Surrogate-model predictions

2H-MoS2, Ni interstitial paired with an Al-on-Mo substitution by ML-estimated HSE06 (remark: shallow levels aren't counted) -> acceptor level (0/−1) above Ev 0.04 eV
zinc blende GaP, Li interstitial paired with a P vacancy by surrogate HSE06 (remark: shallow levels aren't counted) -> transition level (+2/0) above Ev 0.78 eV
diamond cubic Si, native Si interstitial paired with substitutional Pd by surrogate HSE06 (remark: shallow levels aren't counted) -> double donor level (+2/+1) above Ev 0.15 eV
HfSiO4 (space group I4_1/amd), Mn interstitial paired with a Na-on-Si substitution by ML-estimated HSE06 (remark: shallow levels aren't counted) -> transition level (−3/−4) above Ev 7.09 eV
corundum (Al2O3), Na-on-Al substitution paired with an In-on-Al substitution by ML-predicted HSE06 (remark: shallow levels aren't counted) -> acceptor level (0/−1) above Ev 1.26 eV
HfZrO4 (space group Pc), Hf vacancy paired with a Ca-on-Hf substitution, an ordered alloy by ML-predicted HSE06 (remark: shallow levels aren't counted) -> transition level (−4/−6) above Ev 2.4 eV
bixbyite In2O3 (space group Ia-3), C on In's site next to Nb on In's site by estimated HSE06 (remark: shallow levels aren't counted) -> double donor level (+2/+1) above Ev 2.53 eV
monoclinic HfO2 (space group P2_1/c), vanadium interstitial paired with a Sn-on-Hf substitution by ML-HSE06 (remark: shallow levels aren't counted) -> donor level (+1/0) above Ev 3.88 eV